Estimated by a model fitted to DFT

Calculations on tetragonal ZnCN2(110) covered by body-centered tetragonal In(001) with estimated r²SCAN+rVV10 (remark: this method failed a lab check: work of separation) yield an ideal work of separation (W_sep) of 0.51 J m-2.

Calculations on orthorhombic Ag2BaSnS4(001) covered by orthorhombic Sc2Te3(001) with estimated r²SCAN+rVV10 yield an ideal work of separation (W_sep) of 0.54 J m-2.